Estimated by a model fitted to DFT

{"formula": "terbium arsenide (100) on AlInAs2(100) [zincblende (110)]", "xc": "estimated r²SCAN+rVV10", "remark": "this method failed a lab check: work of separation", "work of separation [J m⁻²]": 0.89}
{"formula": "ruthenium diboride (110) on titanium trialuminide (001)", "xc": "estimated r²SCAN+rVV10", "work of separation [J m⁻²]": 4.39}
{"formula": "dizirconium silicide (001) on silica(001) [I-42d]", "xc": "estimated r²SCAN+rVV10", "remark": "this method failed a lab check: work of separation", "work of separation [J m⁻²]": 3.02}
{"formula": "indium antimonide (110) on osmium monosilicide (110)", "xc": "estimated r²SCAN+rVV10", "work of separation [J m⁻²]": 1.96}
{"formula": "Fd-3m LaRu2(100) on Cmcm HfSi2(010)", "xc": "estimated r²SCAN+rVV10", "work of separation [J m⁻²]": 4.2}
{"formula": "magnesium(10-10) on α-W(110)", "xc": "estimated r²SCAN+rVV10", "work of separation [J m⁻²]": 2.92}
{"formula": "platinum(100) on silica(001) [I-42d]", "xc": "estimated r²SCAN+rVV10", "remark": "this method failed a lab check: work of separation", "work of separation [J m⁻²]": 1.78}
{"formula": "sodium chloride (100) on beryllium selenide (110)", "xc": "estimated r²SCAN+rVV10", "work of separation [J m⁻²]": 0.18}
{"formula": "ZrRu(100) on molybdenum diphosphide (010)", "xc": "estimated r²SCAN+rVV10", "work of separation [J m⁻²]": 4.13}
{"formula": "yttrium disilicate (110) on K2PtS2(011)", "xc": "estimated r²SCAN+rVV10", "work of separation [J m⁻²]": 0.97}
{"formula": "aluminum diboride (10-12) on PrMg(100)", "xc": "estimated r²SCAN+rVV10", "work of separation [J m⁻²]": 3.17}
{"formula": "holmium(0001) on Sr3P2O8(0001)", "xc": "estimated r²SCAN+rVV10", "remark": "this method failed a lab check: work of separation", "work of separation [J m⁻²]": 0.85}
{"formula": "PdHg(110) on YCuS2(001)", "xc": "estimated r²SCAN+rVV10", "remark": "this method failed a lab check: work of separation", "work of separation [J m⁻²]": 0.82}
{"formula": "P-6m2 LiPd(0001) on R-3 SbI3(0001)", "xc": "estimated r²SCAN+rVV10", "remark": "this method failed a lab check: work of separation", "work of separation [J m⁻²]": 1.62}
{"formula": "P4/nmm CuMnAs(100) on P42/mnm CoGa3(001)", "xc": "estimated r²SCAN+rVV10", "work of separation [J m⁻²]": 2.34}
{"formula": "lutetium monosulfide (100) on Y4C5(010)", "xc": "estimated r²SCAN+rVV10", "work of separation [J m⁻²]": 2.5}
{"formula": "Zr5Ge3(10-10) on Co2FeSi(110)", "xc": "estimated r²SCAN+rVV10", "work of separation [J m⁻²]": 3.9}
{"formula": "platinum manganese (101) on vanadium(110)", "xc": "estimated r²SCAN+rVV10", "work of separation [J m⁻²]": 4.82}
{"formula": "V3Sn(110) on palladium(100)", "xc": "estimated r²SCAN+rVV10", "work of separation [J m⁻²]": 5.41}
{"formula": "lithium antimonide (111) on bismuth telluride (0001)", "xc": "estimated r²SCAN+rVV10", "work of separation [J m⁻²]": 0.62}
{"formula": "SnF3(100) on indium arsenide (100)", "xc": "estimated r²SCAN+rVV10", "work of separation [J m⁻²]": 0.61}
{"formula": "lead fluoride (111) on thorium disulfide (001)", "xc": "estimated r²SCAN+rVV10", "work of separation [J m⁻²]": 1.11}
{"formula": "yttrium oxyfluoride (0001) (rhombohedral oxyfluoride type)/lead(001) interface", "xc": "estimated r²SCAN+rVV10", "remark": "this method failed a lab check: a work of adhesion's change between two substrates", "work of separation [J m⁻²]": 0.32}
{"formula": "BaNbO3(110) on ScPd3(100)", "xc": "estimated r²SCAN+rVV10", "work of separation [J m⁻²]": 1.72}
{"formula": "hafnium disilicide (021) on SrHg(110)", "xc": "estimated r²SCAN+rVV10", "work of separation [J m⁻²]": 1.77}
{"formula": "FeNi(001) on boron arsenide (100)", "xc": "estimated r²SCAN+rVV10", "remark": "this method failed a lab check: work of separation", "work of separation [J m⁻²]": 3.58}
{"formula": "ScNi2(100) on strontium molybdate (001)", "xc": "estimated r²SCAN+rVV10", "remark": "this method failed a lab check: work of separation", "work of separation [J m⁻²]": 1.46}
{"formula": "I41/amd Sn(100) on I4/mmm NbPd3(101)", "xc": "estimated r²SCAN+rVV10", "work of separation [J m⁻²]": 2.9}
{"formula": "tantalum nitride (10-10) [P-6m2] on copper aluminum ditelluride (110)", "xc": "estimated r²SCAN+rVV10", "remark": "this method failed a lab check: work of separation", "work of separation [J m⁻²]": 0.68}
{"formula": "palladium monosilicide (101) on rhenium(0001)", "xc": "estimated r²SCAN+rVV10", "work of separation [J m⁻²]": 3.69}
{"formula": "Pm-3m LaSn3(100) on Fm-3m La(100)", "xc": "estimated r²SCAN+rVV10", "work of separation [J m⁻²]": 2.33}
{"formula": "LiPb(01-12) on magnesium titanate (01-12)", "xc": "estimated r²SCAN+rVV10", "remark": "this method failed a lab check: work of separation", "work of separation [J m⁻²]": 1.06}